Estimated by a model fitted to DFT

Crystal, Symmetry, System, Theory, Remark, Result
fluorite-type CaF2, Fm-3m, "Au_i diffusion, 1- charge state", surrogate DFT (r2SCAN), -, migration barrier 0.98 eV
cubic diamond (C), -, Co–Ge defect pair (Co_i–Ge_C), ML-predicted hybrid DFT (HSE06), -, "binding energy ((Ge_C-Co_i)¹⁺ formed from Ge_C⁰ + Co_i¹⁺, energy released on pairing) -0.19 eV"
monoclinic HfO2, -, La–F defect pair (LaHf–FO), ML-predicted hybrid DFT (HSE06), shallow levels aren't counted, trap level E_t − E_v (2+/1+) 0.2 eV
GaN, -, Ga–F defect pair (Ga_i–F_N), ML-estimated hybrid DFT (HSE06), -, "binding energy ((F_N-Ga_i)³⁺ formed from F_N²⁺ + Ga_i¹⁺, energy released on pairing) 0.29 eV"
ZnTe, -, "Ti_i diffusion, neutral charge state", estimated DFT (r2SCAN), -, migration barrier 1.15 eV
m-ZrO2, -, N–K defect pair (NO–KZr), ML-predicted hybrid DFT (HSE06), shallow levels aren't counted, trap level E_t − E_v (1+/1−) 2.24 eV
h-BN, P63/mmc, Zr–Na defect pair (ZrB–NaB), ML-predicted hybrid DFT (HSE06), -, "binding energy ((Na_B-Zr_B)¹⁻ formed from Na_B²⁻ + Zr_B¹⁺, energy released on pairing) 2.55 eV"
WC-type TaN, P-6m2, diffusion of N-site Ag via N vacancies, ML-estimated DFT (r2SCAN), -, migration barrier 4.73 eV